# Properties predicted by machine learning for known or invented materials

| Crystal | Symmetry | Case | Functional | Remark | Valence band maximum below the vacuum level [eV] |
|---|---|---|---|---|---|
| ZnSe (zinc(II) selenide) | P6_3/mmc, #194 | (11-24) surface plane | ML-PBEsol | - | 5.56 |
| C14H10O6U | C2/m, #12 | (17-1) surface plane | ML-r2SCAN+rVV10 | - | 6.51 |
| Ho2 Se3 Sr1 Te1 | C2, #5 | (001) surface plane | ML-r2SCAN+rVV10 | 4f levels left out | 4.81 |
| MnCu3O2 | R-3m | (0001) surface | ML-r2SCAN+U | - | 5.40 |
| Pb4Ho3LuO14 | R-3m | (10-14) surface | ML-r2SCAN+rVV10 | 4f levels left out | 5.99 |
| B1 Be9 N1 O9 | Pmm2, #25 | (001) surface plane | ML-r2SCAN+U | - | 6.29 |
| NaGeNbO5 | P21/c | (001) surface | ML-r2SCAN | - | 6.98 |
| Ba2CaZnSe4 | I-42m | (102) surface | ML-r2SCAN+rVV10 | - | 4.66 |
| Rb2LiAsS4 | I-4 | (100) surface | ML-r2SCAN | - | 5.83 |
| As2 Li4 Sr1 | R-3m, #166 | (0001) surface plane | ML-r2SCAN+rVV10 | - | 3.27 |
| AlSi3C3N | R3m | (11-20) surface | ML-r2SCAN | - | 5.18 |
| Zn3AlAs3 | P-4m2 | (001) surface | ML-r2SCAN | - | 4.65 |